Estimates, from a fitted model

# ML-estimated elastic constant C11 [GPa]; ML-estimated thermal conductivity κ [W/mK]; ML-estimated volume per atom [Å³/atom]; ML-estimated bulk modulus [gigapascals]
V0.98W0.02, 240 36.2 13.85 162
CaIF (space group P4/nmm), 66 2.31 24.8 24.2
Cu2Na2O3, 148 4.11 12.29 66
RuKr, 121 36.8 20.5 70
YB2Pt2N (space group I4/mmm), 323 13.4 12.63 225
PbBr4, 18.3 0.55 36.1 11.3
Pb3MgNb2P0.05O8.95, 151 1.39 13.39 101
Hg0.96Au0.04, 52 18.3 23.9 35.7
F, 6.3 2.33 15.15 4.01
Ta0.16W0.84, 482 121 16.09 290
Nb2V3Ga, 254 10.0 15.31 181
Mo3Sb4.1Te2.9, 162 3.18 23.1 97
CdBr, 30.9 1.11 29.2 21.2
Ta0.92P0.03As0.97 (space group I4_1md), 315 8.8 17.28 196
Er2Zr2O7, 317 1.89 12.96 171
VSiS, 241 8.5 14.28 124
CaB2 (space group P6_3/mmc), 307 49.8 12.69 118
LaMg4Sb12, 79 3.67 28.2 43.9
Co0.38Ni3.62, 284 124 10.92 191
TeN2 (space group P-3m1), 49.7 7.9 18.47 24.8
MnFeNi, 150 48.4 12.51 125
LiCdF3, 129 2.58 11.72 69
NaLiSiO3, 123 2.89 11.15 65
PdC, 217 26.4 11.51 170
SrICl, 50 0.84 32.1 30.7
Ca2.99Mg0.01Ga1.96Al0.04Si3O12, 293 5.4 10.74 158
TbV0.9Sn0.1O4, 232 6.6 13.63 128
AuLi, 82 90 15.13 65
Ti0.09V0.91, 220 14.6 14.15 159
Ir0.9Re0.1, 628 87 14.17 353
Cd2SnS4, 67 1.44 23.5 48.6